ML-r2SCAN+rVV10 with HSE06 band edges gives I-42d CuBS2(110) on I-42d CuGaSe2(101), fit 2 a VBO (CuBS<sub>2</sub> − CuGaSe<sub>2</sub>) of -0.57 eV.
ML-r2SCAN+rVV10 with HSE06 band edges predicts that R-3 ScCl3(0001) on F-43m GaSb(100), fit 2 has a VBO (ScCl<sub>3</sub> − GaSb) of -4.44 eV.
ML-r2SCAN+rVV10 with HSE06 band edges gives cubic HfO<sub>2</sub> (110)/TiP<sub>2</sub>S<sub>6</sub> (100) a VBO (HfO<sub>2</sub> − TiP<sub>2</sub>S<sub>6</sub>) of -0.79 eV.
ML-r2SCAN+rVV10 with HSE06 band edges gives KBr (100)/SnSe (010) [Cmcm] a VBO (KBr − SnSe) of -2.52 eV.
ML-r2SCAN+rVV10 with HSE06 band edges predicts that Te (10-10)/CsAu (100) has a VBO (Te − CsAu) of 0.60 eV.
ML-r2SCAN+rVV10 with HSE06 band edges gives AgLaOS (001)/BaMoO<sub>4</sub> (001) a VBO (AgLaOS − BaMoO<sub>4</sub>) of 3.57 eV.
ML-r2SCAN+rVV10 with HSE06 band edges predicts that SrTiO<sub>3</sub> (110)/AlF<sub>3</sub> (11-20) has a VBO (SrTiO<sub>3</sub> − AlF<sub>3</sub>) of 3.73 eV.
ML-r2SCAN+rVV10 with HSE06 band edges gives KLaTe<sub>2</sub> (10-11)/RbN<sub>3</sub> (001) a VBO (KLaTe<sub>2</sub> − RbN<sub>3</sub>) of 1.86 eV.
ML-r2SCAN+rVV10 with HSE06 band edges gives NaNO<sub>3</sub> (10-11)/HoAuSn (110) (remark: 4f levels left out) a VBO (NaNO<sub>3</sub> − HoAuSn) of -4.68 eV.
ML-r2SCAN+rVV10 with HSE06 band edges predicts that NiFe<sub>2</sub>O<sub>4</sub> (100) [spinel (110)]/AlN (11-20) has a VBO (NiFe<sub>2</sub>O<sub>4</sub> − AlN) of 0.69 eV.
ML-r2SCAN+rVV10 with HSE06 band edges gives RuAl<sub>2</sub> (111)/NaAgO (110) [I4/mmm] a VBO (RuAl<sub>2</sub> − NaAgO) of 2.59 eV.
ML-r2SCAN+rVV10 with HSE06 band edges gives YF<sub>3</sub> (101)/ZnGeO<sub>3</sub> (0001) a VBO (YF<sub>3</sub> − ZnGeO<sub>3</sub>) of -3.13 eV.